Estimates, from a fitted model

For each compound: ML-estimated fundamental gap [electron-volts]; ML-estimated formation enthalpy [eV/atom]
CuFe0.97Mn0.03O2, 1.3, -1.34
NdV0.98As0.02O4, 3.6, -3.15
Cd0.59Zn0.41TiO3, 3.6, -2.60
Cs2SnBr0.44Cl5.56, 4.3, -1.78
CsCeZn0.98Cd0.02Se3, 2.4, -1.67
Cu0.472Ag0.118Ga0.575Ge0.42S2, 2.5, -0.64
CsGdHgS3, 3.2, -1.49
Ca2NiIrN6 (No. 14), 0.9, -0.25
In0.71Ga0.29As (No. 216), 0.56, -0.31
CsSbP2S6, 2.9, -0.60
Ba0.95Ca0.05Fe1.79Se3, 0.22, -1.06
Ba12Be2P7, 0.71, -0.94
Be0.15Zn0.85O, 3.7, -1.99
Bi0.95Sb0.05SBr, 1.9, -0.57
BaZnTeO5, 3.5, -2.02
In0.01Ga1.99PbS4, 2.5, -0.78
Cs2Na0.99K0.01YI6, 3.9, -1.72
AgTlS2, 1.3, -0.19
LaP3H5NO10, 6.9, -2.08
CoTa2O5.05Te0.8N0.1, 1.7, -2.36
Nb0.05W0.95O2, 1.0, -2.06
Cs2Cd3Se4, 2.7, -1.00
KVCuO4, 1.8, -2.00
Ge0.1Pb0.9S, 0.8, -0.48